Rough figures, taken from calculations and perturbed at random

When Co hopping between interstitial positions in monoclinic hafnia (P2_1/c) (+2 charge state, unpaired electrons: 1) is calculated with approximate r2SCAN (remark: If the spin changes on the way, to 3 unpaired electrons, the barrier in r2SCAN could be as low as 3.10 eV; If the spin changes on the way, to 3 unpaired electrons, the barrier in HSE06 could be as low as 2.89 eV), the migration energy along [1 0 1] is 3.57 eV.
When Sn hopping between interstitial positions in α-quartz germania (P3_121) (+4 charge state) is calculated with approximate HSE06 (remark: r2SCAN's barrier changed by -0.35 eV from the smaller supercell to the larger, so it may not be converged in the cell's size), the migration energy along [0 0 1] is 0.61 eV.
We ran approximate r2SCAN on Ar migration by the interstitial mechanism in TiO2 (P42/mnm) (rutile, charge 0) (remark: In r2SCAN a form with the displaced host atom further from the guest, or the host further rearranged, lies up to 0.3 eV below the lowest compact form) and found that its migration energy along [0 0 1] is 1.48 eV.
We ran approximate r2SCAN on the C–vacancy pair moving on the Si sublattice in diamond-cubic silicon (Fd-3m) (neutral, unpaired electrons: 2) (remark: If the spin changes on the way, to 0 unpaired electrons, the barrier in r2SCAN could be as low as 2.46 eV; If the spin changes on the way, to 0 unpaired electrons, the barrier in HSE06 could be as low as 2.37 eV) and found that its migration barrier for 3D diffusion is 2.55 eV.
When Cl migration by the vacancy mechanism in BeO (P63mc) (wurtzite, on O's site, paired with a vacancy of O, charge +1) is calculated with approximate r2SCAN (remark: At the highest saddle the closed shell isn't the lowest electronic state), the E_mig within the (0 0 1) plane is 5.45 eV.
We ran approximate r2SCAN on In migration by the interstitial mechanism in Y3Al5O12 (Ia-3d) (garnet, charge +3) and found that its migration barrier for 3D diffusion is 1.41 eV.
We ran approximate r2SCAN on Ge migration by the interstitial mechanism in HfZrO4 (Pc) (ordered ferroelectric, charge 0) and found that its migration energy along [0 0 1] is 1.3 eV.
When the Ca–vacancy pair moving on the In sublattice in zinc-blende indium phosphide (F-43m) (-4 charge state) is calculated with approximate HSE06 (remark: The guest and the vacancy have formal charges of one sign, so they may repel, and be kept together only by the definition), the migration barrier for 3D diffusion is 1.89 eV.
We ran approximate HSE06 on Sn hopping between interstitial positions in orthorhombic yttrium fluoride (Pnma) (+4 charge state) and found that its migration energy along [0 1 0] is 1.25 eV.
When the In–vacancy pair moving on the Co sublattice in hcp cobalt (P6_3/mmc) is calculated with approximate r2SCAN, the migration barrier for 3D diffusion is 0.86 eV.
We ran approximate HSE06 on Li migration by the interstitial mechanism in Sc2O3 (Ia-3) (bixbyite, charge +1) and found that its migration barrier for 3D diffusion is 0.69 eV.
We ran approximate HSE06 on Ge hopping between interstitial positions in bulk 2H-tungsten diselenide (P6_3/mmc) (+2 charge state) (remark: r2SCAN's barrier changed by -0.14 eV from the smaller supercell to the larger, so it may not be converged in the cell's size) and found that its E_mig within the (0 0 1) plane is 1.37 eV.
When B hopping between interstitial positions in zinc-blende gallium phosphide (F-43m) (+1 charge state) is calculated with approximate r2SCAN, the migration barrier for 3D diffusion is 0.9 eV.
We ran approximate r2SCAN on Cl hopping between interstitial positions in zircon-type hafnium silicate (I4_1/amd) (-1 charge state) (remark: In r2SCAN a form with the displaced host atom further from the guest, or the host further rearranged, lies up to 0.6 eV below the lowest compact form) and found that its migration energy along [0 0 1] is 0.26 eV.
We ran approximate HSE06 on Br migration by the interstitial mechanism in ZnO (P63mc) (wurtzite, charge -1) and found that its migration barrier for 3D diffusion is 1 eV.
We ran approximate HSE06 on Li hopping between interstitial positions in zinc-blende ZnS (F-43m) (+1 charge state) and found that its migration barrier for 3D diffusion is 0.66 eV.